# ML estimates for real and hypothetical materials

Crystal, Symmetry, System, Theory, Remark, Result
1L-PdS₂ on a Tl(101̄0) electrode, -, -, ML-r2SCAN+rVV10, -, unrelaxed W_sep 0.5 J/m^2
BiV₇O₁₉, "P6̄c2, #188", "one bismuth and one vanadium atom with their lattice sites swapped, charge: 0", ML-r2SCAN meta-GGA, -, E_f (close antisite pair) 2.0 eV
amorphous La47Se37Al16 oxide, -, -, ML-HSE06 hybrid DFT, a learned potential made the glass, estimated Eg including tail states 4.8 eV
P63/mmc Zr2InN(0001) on P-3m1 CaZn2P2(0001), -, -, ML-r2SCAN+rVV10 with HSE06 band edges, this method failed a lab check, electron barrier height 0.5 eV